Calculated results with some random noise added

monoclinic ZrO<sub>2</sub> [P2<sub>1</sub>/c], nearest-neighbor Ca<sub>Zr</sub>–La<sub>Zr</sub> pair by approximate hybrid DFT (HSE06) (remark: the host may rearrange around Ca_Zr–La_Zr(+2); the host may rearrange around Ca_Zr–La_Zr(0)) => ε(0/2+) − E<sub>v</sub> 0.19 eV
2H-MoS<sub>2</sub> [P6<sub>3</sub>/mmc], nearest-neighbor C<sub>S</sub>–V<sub>S</sub> pair by approximate hybrid DFT (HSE06) => ε(2-/-) − E<sub>v</sub> 2 eV
rutile SnO<sub>2</sub> [P4<sub>2</sub>/mnm], nearest-neighbor V<sub>Sn</sub>–H<sub>i</sub> pair by approximate hybrid DFT (HSE06) (remark: the host may rearrange around v_Sn–H_i(0); v_Sn–H_i can rearrange into a lower defect) => ε(2-/0) − E<sub>v</sub> 1.48 eV
baddeleyite-type HfO<sub>2</sub>, nearest-neighbor V<sub>O</sub>–V<sub>O</sub> pair by approximate hybrid DFT (HSE06) => ε(3+/4+) − E<sub>v</sub> 3.26 eV
HfZrO<sub>4</sub> [Pc], nearest-neighbor C<sub>O</sub>–La<sub>Zr</sub> pair, long-range-ordered alloy by approximate hybrid DFT (HSE06) => ε(-/0) − E<sub>v</sub> 3.68 eV
2H-WS<sub>2</sub> [P6<sub>3</sub>/mmc], nearest-neighbor V<sub>W</sub>–V<sub>W</sub> pair by approximate hybrid DFT (HSE06) (remark: v_W–v_W(-2) may not be converged; the host may rearrange around v_W–v_W(-1)) => ε(2-/-) − E<sub>v</sub> 0.61 eV
4H-SiC [P63mc], F on C's site next to P on Si's site by approximate hybrid DFT (HSE06) => ε(+/2+) − E<sub>v</sub> 2.53 eV
bixbyite In<sub>2</sub>O<sub>3</sub> [Ia-3], nearest-neighbor N<sub>O</sub>–Zn<sub>In</sub> pair by approximate hybrid DFT (HSE06) => ε(+/2+) − E<sub>v</sub> 1.47 eV
c-Si, nearest-neighbor Au<sub>Si</sub>–C<sub>Si</sub> pair by approximate hybrid DFT (HSE06) => ε(0/+) − E<sub>v</sub> 0.19 eV
wurtzite AlN [P63mc], Hf on Al's site next to Y on Al's site by approximate hybrid DFT (HSE06) => ε(-/0) − E<sub>v</sub> 4.82 eV
cubic InP [F-43m], O<sub>P</sub> center by approximate hybrid DFT (HSE06) (remark: at or just beyond a band edge in HSE06) => ε(-/0) − E<sub>v</sub> 0.89 eV
cubic Y<sub>2</sub>O<sub>3</sub>, nearest-neighbor Al<sub>Y</sub>–V<sub>Y</sub> pair by approximate hybrid DFT (HSE06) (remark: the host may rearrange around Al_Y–v_Y(0); the host may rearrange around Al_Y–v_Y(-1)) => ε(-/0) − E<sub>v</sub> 1.86 eV